ML estimates for materials that may not exist:

Q: What does ML-r²SCAN give for RbGd$_{25}$B$_3$SbO$_{46}$ (P6$_4$)?
A: The formation energy is -3.47 eV per atom.

Task: estimate the ML-r²SCAN result for the Sc-Ni-Al compound Sc$_4$Ni$_3$Al$_{16}$ (P4/mmm).
Answer: formation energy -0.49 eV per atom

Task: estimate the ML-r2SCAN+rVV10 result for Co(0001) on top of LaB$_6$(111) (remark: this method failed a lab check).
Answer: work of separation 2.64 J/m^2

Q: What does ML-r²SCAN give for the Nb-W-Ni compound NbWNi$_{14}$ (P4/mmm)?
A: The formation energy is -0.05 eV per atom.

Task: estimate the ML-r²SCAN result for largely disordered Al$_3$Mg on a-Al$_2$O$_3$ (remark: a learned potential made the glass; this method failed a lab check).
Answer: gate electrode EWF 3.44 eV

Task: estimate the ML-r²SCAN result for Ti3Ga on 6H-SiC(0001).
Answer: interfacial energy 0.37 J/m^2

Q: What does ML-r²SCAN give for cobalt aluminum telluride (Co$_3$Al$_3$Te$_2$) (P$\bar{1}$)?
A: The G-modulus is 32.3 GPa.

Task: estimate the ML-HSE06 result for a native antimony interstitial ($\mathrm{Sb_{i}}$) in Ca$_3$SbN (Pm$\bar{3}$m) (remark: further charges may be stable).
Answer: (0/1−) CTL above the VBM 0.55 eV

Task: estimate the ML-r2SCAN with HSE06 band edges result for BeTe(001) contacted by Ba (remark: this method failed a lab check).
Answer: φ$_{Bn}$ 1.02 eV

Task: estimate the ML-r²SCAN result for SrB2GeO6 (R-3).
Answer: average electron effective mass 0.91 mₑ

Q: What does an ML model of the study of adsorption in HSE06+D4 (starting from r2SCAN+rVV10's structures) give for the (0001) face of scandium(III) selenide (Sc$_2$Se$_3$) (R$\bar{3}$m)?
A: The CO adsorption energy (HSE06+D4) is -0.20 eV.

Q: What does ML-r2SCAN+rVV10 give for glassy Ba–As–S (23 at.% Ba, 41 at.% As and 36 at.% S) (remark: a learned potential made the glass)?
A: The Young's modulus of elasticity is 26.5 GPa.